interface between CuPd (110) and In2O3 (0001) (corundum structure)
functional: ML-r2SCAN+rVV10 with HSE06 band edges
n-type barrier height: 0.2 eV

Na4In4SiGeS12 in P1, Mn on In's site, in the growth that favours it most
functional: ML-r2SCAN with HSE06 band edges
remark: further charges may be stable
energy of defect formation with the Fermi level at the gap centre: 0.4 eV